Crystal; Space group; Case; Method; Remark; Result
a-Ge₀.₃₄Si₀.₂₈Te₀.₂₈S₀.₁; -; -; ML-r²SCAN+D3; a learned potential made the glass; predicted band gap excluding tail states 1.22 eV
Ba₃SiAt₂; Fddd; (111) surface, from the bulk band edges; ML-r²SCAN+rVV10; -; valence band maximum below the vacuum level 2.51 eV